Surrogate-model predictions

Q: What does surrogate r2SCAN+rVV10 give for P4/nmm Ta2Se(001) on Pna21 CdP2(100) (remark: this method failed a lab check: work of separation)?
A: The W$_{sep}$ is 0.4 J/m2.

Task: estimate the surrogate r2SCAN+rVV10 result for a hexagonal TaB$_2$(10$\bar{1}$2)/cubic HfRu(100) stack.
Answer: W$_{sep}$ 5.5 J/m2

Q: What does surrogate r2SCAN+rVV10 give for a rhombohedral Zr$_3$O(0001)/cubic Na(100) stack?
A: The W$_{sep}$ is 1.2 J/m2.

Task: estimate the surrogate r2SCAN+rVV10 result for a hexagonal Ni$_3$N(0001)/rhombohedral Bi(01$\bar{1}$2) stack.
Answer: W$_{sep}$ 2.5 J/m2

Q: What does surrogate r2SCAN+rVV10 give for P-3m1 CaO2H2(0001) on C2221 Y3TaO7(110)?
A: The W$_{sep}$ is 0.9 J/m2.

Q: What does surrogate r2SCAN+rVV10 give for an orthorhombic PtSi(011)/tetragonal SnF$_4$(001) stack (remark: this method failed a lab check: work of separation)?
A: The W$_{sep}$ is 1.1 J/m2.

Q: What does surrogate r2SCAN+rVV10 give for a cubic GaAs(111)A/hexagonal ZnS(0001)A [4H polytype] stack?
A: The W$_{sep}$ is 1.1 J/m2.

Task: estimate the surrogate r2SCAN+rVV10 result for a cubic LuIr$_2$(111)/cubic ScAs(100) stack.
Answer: W$_{sep}$ 2.6 J/m2

Q: What does surrogate r2SCAN+rVV10 give for P63/mmc Ta2AlC(0001) on R-3m Sr2NI(0001) (remark: this method failed a lab check: work of separation)?
A: The W$_{sep}$ is 0.4 J/m2.

Task: estimate the surrogate r2SCAN+rVV10 result for a hexagonal Tl(0001)/cubic Ni$_3$Si(111) stack.
Answer: W$_{sep}$ 2 J/m2

Task: estimate the surrogate r2SCAN+rVV10 result for a cubic Co(100)/tetragonal Nb$_5$Si$_3$(100) stack.
Answer: W$_{sep}$ 4.7 J/m2

Q: What does surrogate r2SCAN+rVV10 give for a monoclinic NbSb$_2$(001)/hexagonal Ti$_5$Si$_3$(10$\bar{1}$0) stack?
A: The W$_{sep}$ is 3.3 J/m2.